Compound & Symmetry & Functional & Remark & Result \\
\hline
La in Mo at 550 K & - & ML-r²SCAN & - & grain-boundary segregation free energy ΔG$_{seg}$ -2.16 eV \\
Cl$_2$F$_2$Tl$_2$Zn & I4/mmm, no. 139 & ML-HSE & - & estimated bandgap 3.95 eV \\
melt-quenched amorphous Ge–Te (9 at.% Ge and 91 at.% Te) & - & ML-HSE & a learned potential made the glass & estimated band gap excluding tail states 1.16 eV \\
Cu$_7$La$_2$ & R$\bar{3}$m, no. 166 & ML-r²SCAN & - & bulk modulus K 92 GPa \\
melt-quenched amorphous Ti-La-O-N (cation ratio Ti:La = 62:38, N/(N+O) = 0.45) & - & ML-r2SCAN with HSE06's shift & a learned potential made the glass; this method failed a lab check & estimated optical band gap (Tauc) 3.16 eV \\
ErAs on AlN (000$\bar{1}$) & - & ML-r2SCAN with HSE06 band edges & this method failed a lab check; 4f levels left out & n-type Schottky barrier 2.66 eV \\
(111)-oriented Fe$_2$Pd$_5$ surface & C2/m, no. 12 & ML-r²SCAN & - & vacuum work function 4.49 eV \\
Ca4Hf2ZrTaN8 & P2/m & ML-r²SCAN & - & formation enthalpy -1.72 eV atom⁻¹ \\
F$_8$Hg$_2$K$_2$LiNa & C2/c, no. 15 & ML-HSE & - & estimated bandgap 4.04 eV \\
amorphous Zn38Ga23Sn21Si18 oxide & - & ML-r²SCAN & a learned potential made the glass & DC dielectric constant 11.2 \\
InAsP (P fraction 0.875)–AlAs heterointerface, coherently strained to (001)-oriented InP & - & ML-HSE06 with spin–orbit coupling & this method failed a lab check & valence band offset E$_v$(InAs$_{0.125}$P$_{0.875}$) − E$_v$(AlAs) 0.02 eV \\
(100)-oriented K$_3$Se$_4$Ta surface & I$\bar{4}$3m, no. 217 & ML-r2SCAN+rVV10 & - & ionization potential (IP) 5.34 eV \\